Machine-learning estimates, not calculations

We ran ML-predicted HSE06 on the La_Hf-Cr_i pair in m-HfO2 and found that its neutral binding energy is 3.61 eV.

We ran ML-predicted HSE06 on Lu at a site normally held by Zr in the first coordination shell of Nb occupying one Zr site in m-ZrO2 and found that its pair binding energy (Lu_Zr(-1) + Nb_Zr(0) → Lu_Zr–Nb_Zr(-1)) is 0.05 eV.

When Cl on Si's site next to interstitial Cl in 4H-SiC (P63mc) is calculated with ML-estimated HSE06 (remark: shallow levels aren't counted), the transition level above valence band (+1/0) is 1.91 eV.

We ran surrogate HSE06 on the Co_i-Cr_i pair in diamond cubic Si (Fd-3m) (remark: shallow levels aren't counted) and found that its position of the +1/0 level above the VBM is 1.14 eV.